A fitted model's guesses for possibly hypothetical materials (not first-principles results)

Q: What does ML-r2SCAN give for a neutral O vacancy in Ba7Lu2Se3O19 in P42/n (O-rich)?
A: The formation enthalpy is 1.96 eV.